Surrogate-model predictions

Q: What does surrogate r²SCAN+rVV10 give for cubic Ta$_3$Al$_2$C (100) with a hexagonal Cd (0001) overlayer?
A: The W$_{sep}$ is 2.27 J/m².

Task: estimate the surrogate r²SCAN+rVV10 result for rhombohedral BiI$_3$ (01$\bar{1}$2) with a PuBr3-type DyCl$_3$ (010) overlayer.
Answer: W$_{sep}$ 0.2 J/m²

Task: estimate the surrogate r²SCAN+rVV10 result for cubic ZrB$_{12}$ (111) with a cubic LuRh$_2$ (111) overlayer.
Answer: W$_{sep}$ 5.89 J/m²

Q: What does surrogate r²SCAN+rVV10 give for orthorhombic CaSnO$_3$ (100) with an A15 Cr$_3$Si (110) overlayer (remark: this method failed a lab check: work of separation)?
A: The W$_{sep}$ is 3.29 J/m².

Q: What does surrogate r²SCAN+rVV10 give for orthorhombic InPO$_4$ (011) with a tetragonal CuBSe$_2$ (101) overlayer?
A: The W$_{sep}$ is 0.78 J/m².

Q: What does surrogate r²SCAN+rVV10 give for rhombohedral Bi$_4$Se$_3$ (0001) with an orthorhombic HfSi$_2$ (021) overlayer?
A: The W$_{sep}$ is 0.68 J/m².

Task: estimate the surrogate r²SCAN+rVV10 result for I4/mcm Ba3SiO5(112) on F-43m SiC(110).
Answer: W$_{sep}$ 0.89 J/m²

Task: estimate the surrogate r²SCAN+rVV10 result for trigonal ThCu$_2$P$_2$ (0001) with a M'-type GdTaO$_4$ (010) overlayer.
Answer: W$_{sep}$ 0.72 J/m²

Task: estimate the surrogate r²SCAN+rVV10 result for cubic CsBr (100) with a B3 AlSb (110) overlayer.
Answer: W$_{sep}$ 0.55 J/m²

Task: estimate the surrogate r²SCAN+rVV10 result for the TaON(100)/Rb2PtCl6(111) interface.
Answer: W$_{sep}$ 0.28 J/m²

Task: estimate the surrogate r²SCAN+rVV10 result for P63/mmc Lu(0001) on Pm-3m Sr3SnO(100).
Answer: W$_{sep}$ 1.68 J/m²

Task: estimate the surrogate r²SCAN+rVV10 result for tetragonal WO$_3$ (001) with a β-Co (100) overlayer (remark: this method failed a lab check: work of separation).
Answer: W$_{sep}$ 1.17 J/m²

Task: estimate the surrogate r²SCAN+rVV10 result for orthorhombic PtSi (011) with a monoclinic TaSb$_2$ (001) overlayer.
Answer: W$_{sep}$ 2.65 J/m²

Task: estimate the surrogate r²SCAN+rVV10 result for rhombohedral RbHoSe$_2$ (10$\bar{1}$4) with an orthorhombic RuSb$_2$ (110) overlayer.
Answer: W$_{sep}$ 0.48 J/m²

Task: estimate the surrogate r²SCAN+rVV10 result for orthorhombic Y$_3$GaO$_6$ (110) with an anosovite-type Ta$_3$N$_5$ (001) overlayer.
Answer: W$_{sep}$ 1.67 J/m²

Task: estimate the surrogate r²SCAN+rVV10 result for 3R-CuCrO$_2$ (1$\bar{1}$02) with an orthorhombic CsCuO (110) overlayer.
Answer: W$_{sep}$ 0.53 J/m²

Q: What does surrogate r²SCAN+rVV10 give for calcium ferrite-type SrIn$_2$O$_4$ (100) with a 3C-Ag (111) overlayer (remark: this method failed a lab check: work of separation)?
A: The W$_{sep}$ is 1.44 J/m².

Task: estimate the surrogate r²SCAN+rVV10 result for Fm-3m HoTe(100) on P63/mmc Ru(0001).
Answer: W$_{sep}$ 2.51 J/m²

Task: estimate the surrogate r²SCAN+rVV10 result for C11b TaNi$_2$ (001) with a hexagonal Nb$_4$AlC$_3$ (0001) overlayer.
Answer: W$_{sep}$ 4.82 J/m²

Task: estimate the surrogate r²SCAN+rVV10 result for chalcopyrite CuInTe$_2$ (001) with a tetragonal FePt (001) overlayer (remark: this method failed a lab check: work of separation).
Answer: W$_{sep}$ 2.15 J/m²

Q: What does surrogate r²SCAN+rVV10 give for hexagonal WB$_2$ (0001) with a FeB-type ZrGe (001) overlayer?
A: The W$_{sep}$ is 3.99 J/m².

Q: What does surrogate r²SCAN+rVV10 give for tetragonal Na$_2$HgO$_2$ (001) with a tetragonal TiAl$_3$ (101) overlayer (remark: this method failed a lab check: work of separation)?
A: The W$_{sep}$ is 1.27 J/m².

Task: estimate the surrogate r²SCAN+rVV10 result for Im-3m Mo(100) on Imm2 Cu2SnTe3(121).
Answer: W$_{sep}$ 2.93 J/m²

Task: estimate the surrogate r²SCAN+rVV10 result for Pm-3m Ni3Ge(111) on Im-3m Cs(110).
Answer: W$_{sep}$ 1.13 J/m²